compound, functional, remark, result
ZrSiO4(110) [I41/amd]/BaSrTi2O6(110) [I4mm] [perovskite (100)] heterointerface, ML-r²SCAN+rVV10 with HSE06 band edges, -, conduction band lineup (ZrSiO4 measured from BaSrTi2O6) 2.22 eV
CsHgF3(100) [Pm-3m]/KCl(100) [Fm-3m] heterointerface, ML-r²SCAN+rVV10 with HSE06 band edges, -, conduction band lineup (CsHgF3 measured from KCl) -3.83 eV
"ZnSe(111)A [F-43m]/RuAl2(111) [Fddd] heterointerface, coincidence cell 2", ML-r²SCAN+rVV10 with HSE06 band edges, -, conduction band lineup (ZnSe measured from RuAl2) 0.03 eV
"CaWO4(001) [I41/a]/TbN(100) [Fm-3m] heterointerface, coincidence cell 2", ML-r²SCAN+rVV10 with HSE06 band edges, 4f levels left out, conduction band lineup (CaWO4 measured from TbN) 0.80 eV
Ia-3d Y3Al5O12(110) on Cmcm BaPdS2(110), ML-r²SCAN+rVV10 with HSE06 band edges, -, conduction band lineup (Y3Al5O12 measured from BaPdS2) 2.56 eV
Mg2GeO4(110) [Fd-3m]/CuGaSe2(110) [I-42d] heterointerface, ML-r²SCAN+rVV10 with HSE06 band edges, -, conduction band lineup (Mg2GeO4 measured from CuGaSe2) 0.82 eV
Rh2O3(100) [Pbcn]/LiC(101) [Immm] heterointerface, ML-r²SCAN+rVV10 with HSE06 band edges, -, conduction band lineup (Rh2O3 measured from LiC) -0.10 eV
CuAlS2(110) [I-42d]/SiO2(100) [P41212] heterointerface, ML-r²SCAN+rVV10 with HSE06 band edges, -, conduction band lineup (CuAlS2 measured from SiO2) -1.45 eV
CdS(110) [F-43m]/MoS2(0001) [P63/mmc] heterointerface, ML-r²SCAN+rVV10 with HSE06 band edges, -, conduction band lineup (CdS measured from MoS2) -0.12 eV
YCuS2(100) [Pnma]/In4Se3(100) [Pnnm] heterointerface, ML-r²SCAN+rVV10 with HSE06 band edges, -, conduction band lineup (YCuS2 measured from In4Se3) 1.01 eV
"TlBiTe2(0001) [R-3m]/CuBSe2(101) [I-42d] heterointerface, coincidence cell 2", ML-r²SCAN+rVV10 with HSE06 band edges, -, conduction band lineup (TlBiTe2 measured from CuBSe2) -1.89 eV
CdSe(0001)A [P63mc]/SrMg2As2(0001) [P-3m1] heterointerface, ML-r²SCAN+rVV10 with HSE06 band edges, -, conduction band lineup (CdSe measured from SrMg2As2) -1.08 eV
ZnSnSb2(110) [I-42d]/AlNbO4(20-1) [C2/m] heterointerface, ML-r²SCAN+rVV10 with HSE06 band edges, -, conduction band lineup (ZnSnSb2 measured from AlNbO4) -1.07 eV
ZnSe(110) [F-43m]/Ca4As2O(001) [I4/mmm] heterointerface, ML-r²SCAN+rVV10 with HSE06 band edges, -, conduction band lineup (ZnSe measured from Ca4As2O) -0.35 eV
LiF(100) [Fm-3m]/Ba4As2O(001) [I4/mmm] heterointerface, ML-r²SCAN+rVV10 with HSE06 band edges, -, conduction band lineup (LiF measured from Ba4As2O) 4.62 eV
Fd-3m MgAl2O4(100) on R-3m SnSb2Te4(0001), ML-r²SCAN+rVV10 with HSE06 band edges, -, conduction band lineup (MgAl2O4 measured from SnSb2Te4) 3.35 eV